Learned estimates of DFT results for possibly hypothetical materials:

1. SrBi2NiSe5 in Pnma: ML-r²SCANh predicted band-gap energy (incl. SOC) 1.30 eV
2. Hg2CdSrS4 in I-42m: ML-r2SCAN meta-GGA lattice vibrational free energy at 100 K 18.5 meV/atom